# Estimates from a network trained on simulations for real and hypothetical materials

ML-r2SCAN+rVV10 run on Cs4HgI3 [P4/mmm, No. 123] finished: estimated band gap = 0.00 eV